Estimates for ideal, clean interfaces

Compound; Theory; Remark; Result
ZrTe3(001) [P21/m]/NbN(100) [Fm-3m]; ML-estimated r²SCAN+rVV10; -; work of interfacial separation 1.03 J m⁻²
Re(0001)/polar orthorhombic hafnia-structured HfO2(100) interface; ML-estimated r²SCAN+rVV10; this method failed a lab check: a work of adhesion's change between two substrates; work of separation (WoS) 1.67 J m⁻²
I4/mcm W5Si3(100) on I41/amd LuVO4(110); ML-estimated r²SCAN+rVV10; this method failed a lab check: work of separation; work of interfacial separation 1.26 J m⁻²
MoN(11-20) [P63mc]/CdP2(110) [Pna21]; ML-estimated r²SCAN+rVV10; this method failed a lab check: work of separation; work of interfacial separation 1.96 J m⁻²